# Values estimated by a neural network (not simulated directly)

ML-DFT (r2SCAN) run on erniggliite (Tl2SnAs2S6) finished: electronic permittivity by r2SCAN = 7.56